Q: What does ML-r2SCAN+U give for CaMnF4 (C2/c, No. 15) (remark: without LO-TO splitting)?
A: The ω_max(Γ) is 450 cm^-1.

Q: What does ML-r2SCAN+rVV10 give for Mg2SnTe4 (Pnma) (remark: without LO-TO splitting)?
A: The ω_max(Γ) is 255 cm^-1.

Q: What does ML-DFT-r2SCAN give for CuMnTeO6 (P42nm, No. 102) (remark: without LO-TO splitting)?
A: The ω_max(Γ) is 716 cm^-1.

Task: estimate the ML-r2SCAN+rVV10 result for CaSb (P-62m, No. 189) (remark: without LO-TO splitting).
Answer: ω_max(Γ) 217 cm^-1

Q: What does ML-DFT-r2SCAN give for MoBSe3 (P-3m1, No. 164) (remark: without LO-TO splitting)?
A: The ω_max(Γ) is 764 cm^-1.

Task: estimate the ML-DFT-r2SCAN result for BaCa3Zn15P2Ir8 (P-6m2) (remark: without LO-TO splitting).
Answer: ω_max(Γ) 324 cm^-1

Q: What does ML-r2SCAN+U give for LiTiPO4 (Cmcm, No. 63) (remark: without LO-TO splitting)?
A: The ω_max(Γ) is 1048 cm^-1.

Task: estimate the ML-DFT-r2SCAN result for BaSrPtO4 (P21/c, No. 14) (remark: without LO-TO splitting).
Answer: ω_max(Γ) 676 cm^-1

Q: What does ML-DFT-r2SCAN give for CsK2AlB2Se6 (R-3m, No. 166) (remark: without LO-TO splitting)?
A: The ω_max(Γ) is 757 cm^-1.

Q: What does ML-DFT-HSE06 give for Zr3HfSn4O12 (R3m, No. 160) (remark: without LO-TO splitting)?
A: The ω_max(Γ) is 781 cm^-1.

Q: What does ML-r2SCAN+rVV10 give for Si3Te4 (R-3m) (remark: without LO-TO splitting)?
A: The ω_max(Γ) is 329 cm^-1.

Q: What does ML-DFT-r2SCAN give for SiSe (Pnma, No. 62) (remark: without LO-TO splitting)?
A: The ω_max(Γ) is 409 cm^-1.